Predictions of a model fitted to DFT for real and hypothetical materials (not simulated directly):

ML-r2SCAN+rVV10 run on Ti2AsTe2 bilayer (remark: this method failed a lab check) finished: interfacial work of separation = 0.371 J/m²
ML-r2SCAN+rVV10 with HSE06 band edges run on Be7HgPo4Te4 [C2], Te_Hg, at the chemical potential limit most favorable to the defect (remark: further charges may be stable) finished: energy of defect formation with the Fermi level at the gap centre = 2.14 eV
ML-r2SCAN+rVV10 run on amorphous Zr70Sb24Sn6 oxide (remark: a learned potential made the glass) finished: ρ = 5.60 g/cm^3
ML-r2SCAN meta-GGA run on KGdCuWO6 [P2_1] finished: ΔE_f = -2.39 eV per atom